Estimates from a network trained on simulations for real and hypothetical materials (not simulated directly):

1. YVPbO6 (P-31c): ML-DFT (r2SCAN) mh 4.0 m_e
2. YNpCoO4 (Pm): ML-r²SCAN+rVV10 mh 9.5 m_e
3. La2SnO5 (P-1): ML-r²SCAN+rVV10 mh 3.9 m_e
4. KBaBiWO6 (Cm): ML-DFT (r2SCAN) mh 0.86 m_e